Al [Fm-3m], dilute La solute
functional: ML-r2SCAN
solution energy referenced to the solute's elemental chemical potential: 0.45 eV

LuSc₄₂Sn₁₄Ge₇B₃ [P6̄2m], (112̄1) face
functional: ML-r2SCAN
vacuum work function: 3.61 eV